Surrogate-model predictions

Within ML-predicted r2SCAN+rVV10, NiAl(110) on Mo-ended SrMoO3(001) (cubic perovskite structure) (remark: this method has passed no lab check, and failed one on pairs that react) is found to have a work of separation of 1.87 J/m².

Pm-3m TiRe(100) on P6/mmm AlB2(10-12) was studied in ML-predicted r2SCAN+rVV10, where its work of separation equals 6.26 J/m².

the SmRh(111)/Ta3AlC2(0001) interface was studied in ML-predicted r2SCAN+rVV10, where its work of separation equals 4.13 J/m².

Within ML-predicted r2SCAN+rVV10, the HfTe3(001)/PbI2(0001) [4H polytype] interface (remark: this method failed a lab check: work of separation) is found to have a work of separation of 0.23 J/m².

the PtIn2(110)/PbTe(100) interface was studied in ML-predicted r2SCAN+rVV10 (remark: this method failed a lab check: work of separation), where its work of separation equals 0.83 J/m².

P4/mbm Mo3B2(100) on Pm-3m NdZn(110) was studied in ML-predicted r2SCAN+rVV10, where its work of separation equals 3.49 J/m².

Within ML-predicted r2SCAN+rVV10, P6/mmm YCu5(0001) on Pm-3m PrMg(111) is found to have a work of separation of 2.5 J/m².

the Nb4O5(201)/Li2S(111) interface was studied in ML-predicted r2SCAN+rVV10 (remark: this method failed a lab check: work of separation), where its work of separation equals 0.89 J/m².

Within ML-predicted r2SCAN+rVV10, the Tm(10-10)/RuAl(100) interface is found to have a work of separation of 4.93 J/m².

Within ML-predicted r2SCAN+rVV10, the Cr(110)/CoPt(100) interface is found to have a work of separation of 4.93 J/m².

the RuP2(010)/ZnO(11-20) interface was studied in ML-predicted r2SCAN+rVV10, where its work of separation equals 1.71 J/m².

Within ML-predicted r2SCAN+rVV10, the ZrB2(10-11)/TaB2(10-12) interface is found to have a work of separation of 3.18 J/m².

Within ML-predicted r2SCAN+rVV10, the Ta(110)/Hf2Ge(211) interface is found to have a work of separation of 4.4 J/m².

Within ML-predicted r2SCAN+rVV10, the Pm(0001)/MoC(10-11) interface is found to have a work of separation of 3.24 J/m².

Cmcm BaPd(010) on P-43m Cu3VSe4(110) was studied in ML-predicted r2SCAN+rVV10 (remark: this method failed a lab check: work of separation), where its work of separation equals 1.4 J/m².

the V3Sn(100)/SrMoO4(001) interface was studied in ML-predicted r2SCAN+rVV10 (remark: this method failed a lab check: work of separation), where its work of separation equals 1.6 J/m².